| Crystal | Theory | Remark | W<sub>sep</sub> [J/m²] |
|---|---|---|---|
| P6<sub>3</sub>/mmc Hf (0001) on P6<sub>3</sub>/mmc LiO (0001) | ML-r2SCAN+rVV10 | this method failed a lab check | 6.9 |
| R-3m CsICl2(01-12) on P21/c TaON(100) | ML-r2SCAN+rVV10 | this method failed a lab check | 0.5 |
| Pa-3 PdAs<sub>2</sub> (110) on I4/mcm Ni<sub>2</sub>B (110) | ML-r2SCAN+rVV10 | this method failed a lab check | 3.2 |
| P6/mmm ZrB<sub>2</sub> (11-20) on Pnma NiSi (111) | ML-r2SCAN+rVV10 | this method failed a lab check | 3.9 |
| Pm-3m TmAu (100) on Fm-3m SrSe (100) | ML-r2SCAN+rVV10 | this method failed a lab check | 0.9 |
| P6<sub>3</sub>mc AlN (0001)A on R-3c TeO<sub>3</sub> (10-11) | ML-r2SCAN+rVV10 | this method failed a lab check | 4.7 |
| P-43m Cu<sub>3</sub>VS<sub>4</sub> (110) on F-43m VFeSb (110) | ML-r2SCAN+rVV10 | this method failed a lab check | 1.6 |
| P4/nmm ZrSiS(001) on I41/amd LuVO4(100) | ML-r2SCAN+rVV10 | this method failed a lab check | 0.5 |
| Cmc2<sub>1</sub> WP<sub>2</sub> (111) on Pa-3 SrN<sub>2</sub>O<sub>6</sub> (100) | ML-r2SCAN+rVV10 | this method failed a lab check | 0.6 |
| C2/c Y<sub>2</sub>GeO<sub>5</sub> (20-1) on P6<sub>3</sub>/mmc Mg (0001) | ML-r2SCAN+rVV10 | this method failed a lab check | 1.1 |
| I4<sub>1</sub>/a BaMoO<sub>4</sub> (001) on I4/mcm CuAl<sub>2</sub> (110) | ML-r2SCAN+rVV10 | this method failed a lab check | 1.1 |
| Fd-3m LuRh<sub>2</sub> (100) on P-31m SrSb<sub>2</sub>O<sub>6</sub> (10-12) | ML-r2SCAN+rVV10 | this method failed a lab check | 3.3 |